Machine-learning estimates, not calculations

Q: What does surrogate r2SCAN+rVV10 give for P4/mbm Nb3B2(111) on P-3m1 CaMg2N2(10-11) (remark: this method failed a lab check: work of separation)?
A: The work of separation is 2.05 J/m².

Task: estimate the surrogate r2SCAN+rVV10 result for a Hf3Al3C5(0001) [P63/mmc]/Zr3Te(110) [I-4] stack.
Answer: work of separation 3.99 J/m²

Task: estimate the surrogate r2SCAN+rVV10 result for the ZnTiO3(10−14)–Na(110) interface (remark: this method failed a lab check: a work of adhesion's change between two substrates).
Answer: work of separation 1.15 J/m²

Q: What does surrogate r2SCAN+rVV10 give for a Ti6O(10-10) [P-31c]/ErMg(111) [Pm-3m] stack?
A: The work of separation is 3.13 J/m².

Task: estimate the surrogate r2SCAN+rVV10 result for the KMgF3(110)–V(110) interface (remark: this method failed a lab check: a work of adhesion's change between two substrates).
Answer: work of separation 0.8 J/m²

Task: estimate the surrogate r2SCAN+rVV10 result for a Cu2MgSiS4(010) [Pmn21]/Mg3Nb6O11(10-10) [P-3m1] stack.
Answer: work of separation 1.1 J/m²

Q: What does surrogate r2SCAN+rVV10 give for a ThTe(110) [Pm-3m]/PdSb2(110) [Pa-3] stack?
A: The work of separation is 1.98 J/m².

Q: What does surrogate r2SCAN+rVV10 give for a LaMg(100) [Pm-3m]/Cd(10-11) [P63/mmc] stack?
A: The work of separation is 1.98 J/m².

Task: estimate the surrogate r2SCAN+rVV10 result for a Ta2C(10-10) [P-3m1]/Ru(0001) [P63/mmc] stack.
Answer: work of separation 6.01 J/m²

Q: What does surrogate r2SCAN+rVV10 give for P63/mmc Ho(10-10) on P-62m CaAgP(10-10) (remark: this method failed a lab check: work of separation)?
A: The work of separation is 2.64 J/m².

Task: estimate the surrogate r2SCAN+rVV10 result for P213 PdGa(111) on Pm-3n Mo3Ge(100).
Answer: work of separation 3.74 J/m²

Task: estimate the surrogate r2SCAN+rVV10 result for a FeNi(001) [P4/mmm]/HfZrO4(001) [P-1] [baddeleyite (001)] stack (remark: this method failed a lab check: work of separation).
Answer: work of separation 1.86 J/m²

Q: What does surrogate r2SCAN+rVV10 give for a LaZn5(10-10) [P6/mmm]/Lu(10-10) [P63/mmc] stack?
A: The work of separation is 2.99 J/m².

Task: estimate the surrogate r2SCAN+rVV10 result for the B-terminated ScB2(11−21)–Sr(111) interface (remark: this method has passed no lab check, and failed one on pairs that react).
Answer: work of separation 2.22 J/m²

Task: estimate the surrogate r2SCAN+rVV10 result for a Bi3Se4(0001) [R-3m]/K(110) [Im-3m] stack.
Answer: work of separation 1.46 J/m²

Q: What does surrogate r2SCAN+rVV10 give for a CoAl2O4(100) [Fd-3m]/KZnF3(100) [Pm-3m] stack?
A: The work of separation is 2.15 J/m².

Task: estimate the surrogate r2SCAN+rVV10 result for a Sr2Ta2O7(010) [Cmcm]/AlInP2(112) [P-4m2] [zincblende (110)] stack.
Answer: work of separation 1.09 J/m²

Task: estimate the surrogate r2SCAN+rVV10 result for P6222 NbSi2(10-10) on I4/mmm In(110).
Answer: work of separation 2.05 J/m²

Q: What does surrogate r2SCAN+rVV10 give for a HoHg(110) [Pm-3m]/Cr5B3(001) [I4/mcm] stack?
A: The work of separation is 3.47 J/m².

Task: estimate the surrogate r2SCAN+rVV10 result for a KErS2(10-11) [R-3m]/Bi2Se3(0001) [R-3m] stack.
Answer: work of separation 0.23 J/m²

Task: estimate the surrogate r2SCAN+rVV10 result for a Cu(110) [Fm-3m]/Nb5Se4(100) [I4/m] stack.
Answer: work of separation 0.97 J/m²

Task: estimate the surrogate r2SCAN+rVV10 result for a Si3Ge(112) [P-4m2] [diamond structure (110)]/GdTaO4(001) [P2/c] stack.
Answer: work of separation 1.24 J/m²

Task: estimate the surrogate r2SCAN+rVV10 result for Pmmn Cu3Sn(021) on Pnma IrSi(101).
Answer: work of separation 2.39 J/m²

Q: What does surrogate r2SCAN+rVV10 give for a TaN(100) [Fm-3m]/Ni3N(11-21) [P6322] stack?
A: The work of separation is 3.39 J/m².

Q: What does surrogate r2SCAN+rVV10 give for a Ti2InN(0001) [P63/mmc]/Hf3Al3C5(0001) [P63/mmc] stack?
A: The work of separation is 3.57 J/m².

Task: estimate the surrogate r2SCAN+rVV10 result for a Ga2O3(100) [C2/m]/AlGaAs2(100) [P-4m2] [zincblende (110)] stack.
Answer: work of separation 0.63 J/m²

Task: estimate the surrogate r2SCAN+rVV10 result for Fd-3m Ti2C(110) on I4/mmm Ba2SnO4(001) (remark: this method failed a lab check: work of separation).
Answer: work of separation 1.8 J/m²

Q: What does surrogate r2SCAN+rVV10 give for Pm-3m CsPbF3(100) on P-4m2 CdZnTe2(100) [zincblende (110)]?
A: The work of separation is 0.25 J/m².

Q: What does surrogate r2SCAN+rVV10 give for an Al(100) [Fm-3m]/TlInSe2(100) [I4/mcm] stack (remark: this method failed a lab check: work of separation)?
A: The work of separation is 0.45 J/m².

Task: estimate the surrogate r2SCAN+rVV10 result for a FeNi3(111) [Pm-3m]/LiPd(10-10) [P-6m2] stack.
Answer: work of separation 3.39 J/m²

Q: What does surrogate r2SCAN+rVV10 give for a ZrIr3(111) [Pm-3m]/NbTe2(10-1) [C2/m] stack?
A: The work of separation is 1.83 J/m².

Task: estimate the surrogate r2SCAN+rVV10 result for Pm-3m ScPt3(100) on Fm-3m AgCl(110) (remark: this method failed a lab check: work of separation).
Answer: work of separation 1.92 J/m²